A fitted model's guesses for possibly hypothetical materials

Th₃Bi₂SbAu₆ (Pmm2) | ML-DFT-r2SCAN | ΔE_f -0.67 eV per atom
fcc nickel, Ru in dilute solid solution | ML-DFT-r2SCAN | enthalpy of solution from the pure element 0.54 eV
ThFeAl (P6̄2m) | ML-DFT-r2SCAN | incompressibility 86 GPa
RuO₂/AlN(0001̄) metal-semiconductor junction | ML-DFT-r2SCAN | specific interfacial energy -3.40 J/m2
Mg₅NiPd₄ (P4/mmm) | ML-DFT-r2SCAN | intraband plasma frequency 6.14 eV
RhZn₄Ga (C2/c), neutral Zn vacancy (VZn), Zn-rich | ML-DFT-r2SCAN | formation energy E_f 0.52 eV
IrWSe₅ (P2₁/m) | ML-r²SCAN+rVV10 | predicted VBM–CBM gap 0.00 eV
amorphous As0.5Zr0.5O1.37N0.59 on 4H-SiC | ML-r²SCAN with hybrid band edges (remark: a learned potential made the glass; this method failed a lab check) | conduction band offset E_c(insulator) − E_c(semiconductor) 0.21 eV
amorphous indium hafnium oxynitride (In₀.₉₆Hf₀.₀₄O₀.₁₈₃N₀.₈₉₂) | ML-DFT-r2SCAN (remark: a learned potential made the glass) | ε_s 19.3
(001)-oriented ScAgTe₂ surface (P4̄2₁m), from the bulk band edges | ML-r²SCAN+rVV10 | E_vac − E_VBM 4.89 eV
amorphous Sn43Zn24Ga23Hf10 oxide | ML-r²SCAN+rVV10 (remark: a learned potential made the glass) | material density 6.50 g/cm3
La₂Th₃Bi₁₅ (I4/mmm) | ML-r²SCAN+rVV10 | shear modulus 17.8 GPa